Surrogate-model predictions

crystal, symmetry, case, functional, remark, result
α-quartz GeO2, No. 152, tellurium substitutional on oxygen complexed with a niobium substitutional on germanium (Te(O)–Nb(Ge)), surrogate HSE06, shallow levels aren't counted, trap level E_t − E_v (3+/4+) 0.28 eV
corundum (Al2O3), -, sulfur substitutional on oxygen complexed with a lutetium substitutional on aluminum (S(O)–Lu(Al)), ML-HSE06, -, "binding energy of the complex (Lu(Al) (q = 0) + S(O) (q = +1) ⇌ (Lu(Al)–S(O)) (q = +1), positive if bound) 0.44 eV"
zinc blende GaAs, No. 216, "V(Ga)-mediated Na(Ga) diffusion, -5 charge state", surrogate r2SCAN, -, migration barrier 2.15 eV
diamond-cubic Ge, No. 227, interstitial cobalt atom complexed with a bismuth substitutional (Co(i)–Bi(Ge)), ML-estimated HSE06, -, "binding energy of the complex (Bi(Ge) (q = +1) + Co(i) (q = +1) + 2 e⁻ ⇌ (Bi(Ge)–Co(i)) (q = 0), positive if bound) -0.09 eV"
Si, Fd-3m, "Al migration by the interstitial mechanism, diamond-cubic, charge +3", ML-estimated r2SCAN, -, migration barrier 1.02 eV
zinc blende ZnS, No. 216, "V(Zn)-mediated Nb(Zn) diffusion, -1 charge state", surrogate HSE06, -, migration barrier 1.75 eV
monoclinic ZrO2, No. 14, interstitial cobalt atom complexed with an aluminum substitutional on zirconium (Co(i)–Al(Zr)), ML-predicted HSE06, shallow levels aren't counted, trap depth E_c − E_t (1+/2+) 3.65 eV
4H-SiC, No. 186, zinc substitutional on silicon complexed with silicon on the carbon site (Zn(Si)–Si(C)), ML-HSE06, shallow levels aren't counted, trap depth E_c − E_t (0/1+) 2.44 eV